Estimates for ideal, clean interfaces

hexagonal LiPd(0001) on a face-centered cubic Ag(110) substrate | ML-estimated r2SCAN+rVV10 | work of separation W_sep 2.1 J/m2
cubic BaMoO3(100) on a tetragonal TiAl(101) substrate | ML-estimated r2SCAN+rVV10 | work of separation W_sep 2.9 J/m2
hexagonal V2AlC(10-10) on a hexagonal Zr(0001) substrate | ML-estimated r2SCAN+rVV10 | work of separation W_sep 3 J/m2
tetragonal Nb4O5(201) on a face-centered cubic Ag(111) substrate | ML-estimated r2SCAN+rVV10 | work of separation W_sep 1.3 J/m2
cubic BaF2(110) on a cubic InAs(100) substrate | ML-estimated r2SCAN+rVV10 | work of separation W_sep 0.6 J/m2
B2 PrHg(110) on a cubic La2Hf2O7(110) substrate | ML-estimated r2SCAN+rVV10 (remark: this method failed a lab check: work of separation) | work of separation W_sep 1 J/m2
Cmcm Pd3Te2(010) on I41/amd YSi2(103) | ML-estimated r2SCAN+rVV10 | work of separation W_sep 2.2 J/m2
Ti(0001) on TiAl-terminated antiperovskite-structured Ti3AlN(001) | ML-estimated r2SCAN+rVV10 (remark: this method has passed no lab check, and failed one on pairs that react) | work of separation W_sep 3.6 J/m2